Surrogate-model predictions

- scandium monotelluride (10-11) (P6_3/mmc) with a gold(100) (Fm-3m) overlayer: ML-r2SCAN+rVV10 work of separation (WoS) 2.6 J/m²
- HZO(001) (P-1) [baddeleyite (001)] with a LuIr2(110) (Fd-3m) overlayer: ML-r2SCAN+rVV10 (remark: this method failed a lab check: work of separation) work of separation (WoS) 2.1 J/m²
- barium orthovanadate (0001) (R-3m) with an AgLaOS(001) (P4/nmm) overlayer: ML-r2SCAN+rVV10 work of separation (WoS) 0.8 J/m²
- nickel carbide (11-23) (R-3c) with an yttrium diboride (10-11) (P6/mmm) overlayer: ML-r2SCAN+rVV10 work of separation (WoS) 3.6 J/m²
- gallium oxide (100) (C2/m) with a LaMg2(100) (Fd-3m) overlayer: ML-r2SCAN+rVV10 (remark: this method failed a lab check: work of separation) work of separation (WoS) 1.2 J/m²
- RbTbSe2(0001) (R-3m) with a platinum(110) (Fm-3m) overlayer: ML-r2SCAN+rVV10 (remark: this method failed a lab check: work of separation) work of separation (WoS) 0.7 J/m²
- I-42d CuAlSe2(110) on Cmc21 Sr2Nb2O7(010): ML-r2SCAN+rVV10 work of separation (WoS) 1 J/m²
- Ta2GaC(0001) (P6_3/mmc) with an aluminum(110) (Fm-3m) overlayer: ML-r2SCAN+rVV10 work of separation (WoS) 3.9 J/m²